Neural-network predictions for real and hypothetical materials.

Crystal & Symmetry & System & Theory & Remark & Result \\
\hline
glassy Hf$_{0.79}$Zr$_{0.11}$Si$_{0.1}$O$_{0.8}$N$_{0.8}$ & - & - & ML-r²SCAN+rVV10 & a learned potential made the glass & formation energy relative to the pure elements -2.62 eV/atom \\
Sr₂TbCl₇(010) & Pba2, no. 32 & from the bulk band edges & ML-r²SCAN+rVV10 & 4f levels left out & ionization potential 7.85 eV \\
rock-salt LiI(111)/tetragonal SnO$_2$(110) heterojunction & - & - & ML-r²SCAN+rVV10 with HSE06 band edges & - & ΔE$_v$ (film relative to the substrate) 2.44 eV \\
Cu3VTe4 & P-43m & Cu on V's site & ML-r²SCAN+rVV10 with HSE06 band edges & further charges may be stable & charge-state transition level (-1/0) referenced to the VBM 0.40 eV \\
film of cubic LaAlO$_3$(110) on orthorhombic perovskite NaMgF$_3$(101) & - & - & ML-r²SCAN+rVV10 & this method failed a lab check & ideal work of separation 1.45 J m⁻² \\
GeMoO$_5$ & Pbcn & - & an ML model of an optimally tuned hybrid with spin-orbit coupling & - & predicted E$_g$ 4.02 eV \\
amorphous Ga43In9Se48 & - & - & ML-r²SCAN with HSE06's shift & a learned potential made the glass; this method failed a lab check & predicted Tauc-plot optical bandgap 1.24 eV \\
Cs3SrMn3FeCl13 & R3m & - & ML-HSE06 & - & predicted E$_g$ 3.29 eV \\
SnSiO3 & P2/c & - & ML-r²SCAN0 & - & electronic dielectric constant 3.46 \\
tetragonal NbAs(001) on top of cubic SiGe(110) & - & - & ML-r²SCAN+rVV10 with HSE06 band edges & this method failed a lab check & n-SBH 0.84 eV \\
PtThO$_4$ & Pmn2$_1$ & - & ML-r²SCAN, quasi-harmonic to first order & - & mean linear thermal expansion coefficient at 300 K from r2SCAN 4.7 10⁻⁶/K \\
Ho$_2$O$_2$(SeO$_4$) & C2/c & - & ML-r²SCAN+rVV10 & 4f levels left out & predicted E$_g$ 3.95 eV \\
Ag$_2$BiAlSe$_4$ & Pmn2$_1$ & - & ML-r2SCAN & without LO-TO splitting & highest Γ-point phonon frequency 370 cm^-1 \\
Al$_3$Pu(BO$_3$)$_4$ & P-1 & - & ML-r²SCAN0 & - & E$_{form}$ -3.13 eV/atom \\
glassy Se$_{33}$As$_{17}$Ga$_{14}$S$_{36}$ & - & - & ML-r²SCAN+D3 & a learned potential made the glass & predicted E$_g$ (without band tails) 1.60 eV \\
Hf$_2$CrC$_3$ & P-3m1 & - & ML-PBEsol with spin–orbit coupling & - & resistivity ρ at 300 K 76 uOhm cm \\